Estimated by a model fitted to DFT

[ML-estimated HSE06] monoclinic HfO2 [P21/c], nearest-neighbour configuration of the Sr_Hf substitutional defect and one Be atom in an interstitial position: binding energy for all-neutral constituents = 7.58 eV
[ML-estimated HSE06] wurtzite GaN, 1NN complex of interstitial N with an extra F atom between lattice sites: binding energy (positive if they attract) (F_i(-1) + N_i(-1) → F_i–N_i(-2)) = 0.16 eV
[ML-predicted HSE06] θ-Al2O3, first-neighbour pair formed by one H atom in an interstitial position and interstitial Na: binding energy (positive if they attract) (H_i(+1) + Na_i(+1) → H_i–Na_i(+2)) = -0.39 eV
[ML-HSE06] 4H-SiC [P63mc], Ga in place of one Si atom paired with a Te_Si substitution: pair binding energy (Ga_Si(-1) + Te_Si(0) → Ga_Si–Te_Si(-1)) = 0.13 eV